{"formula": "Ba10V3Co10Te3O3", "sg": "P1", "xc": "ML-DFT (r2SCAN)", "Debye temperature of the mean phonon frequency [K]": 292}
{"formula": "K2PdTe2", "sg": "Immm", "xc": "ML-r2SCAN+rVV10 and r2SCAN", "hole polaron mass [m_e]": 1.22}